Estimated by a model fitted to DFT

ML-predicted r²SCAN+rVV10 run on P6/mmm SrAg5(0001) on I-42m Cu2HgGeS4(103) (remark: this method failed a lab check: work of separation) finished: work of separation = 1.46 J/m²
ML-predicted r²SCAN+rVV10 run on Fm-3m TaN(100) on R32 Ni3Se2(01-12) finished: work of separation = 1 J/m²
ML-predicted r²SCAN+rVV10 run on Pbam Ti9Se2(010) on Fd-3m YIr2(100) finished: work of separation = 3.1 J/m²
ML-predicted r²SCAN+rVV10 run on cubic Ag(111) grown on cubic NdPt2(110) finished: work of separation = 2.33 J/m²
ML-predicted r²SCAN+rVV10 run on tetragonal Nb3B2(110) grown on orthorhombic Ag3Sn(021) finished: work of separation = 2.96 J/m²
ML-predicted r²SCAN+rVV10 run on TiN(001) on TaB(101) (CrB structure) (remark: this method has passed no lab check, and failed one on pairs that react) finished: work of separation = 2.11 J/m²
ML-predicted r²SCAN+rVV10 run on monoclinic NbAs2(001) grown on cubic CdSe(110) (remark: this method failed a lab check: work of separation) finished: work of separation = 1.27 J/m²
ML-predicted r²SCAN+rVV10 run on cubic Cu3Au(111) grown on cubic Na2S(111) (remark: this method failed a lab check: work of separation) finished: work of separation = 0.56 J/m²